Task: estimate the ML-DFT (r2SCAN) result for K4TaNbO6F2 (P-4) (at 300 K).
Answer: lattice thermal conductivity κ_l in the absence of isotopic disorder 0.75 W/mK

Q: What does ML-DFT (r2SCAN) give for Co₆₅Cr₅B₃₀ metallic glass (at.%) (remark: a learned potential made the glass)?
A: The E_form is 0.00 eV atom⁻¹.

Q: What does ML-r2SCAN on a learned potential's paths give for Nᵢ migration in ScTa₇Ge₆N₂ (R3m, no. 160) (path: the easiest)?
A: The activation energy for migration is 1.38 eV.

Task: estimate the ML-r2SCAN with HSE06 band edges result for HfNi2Si2 on GaP(001) (remark: this method failed a lab check).
Answer: n-type SBH 1.19 eV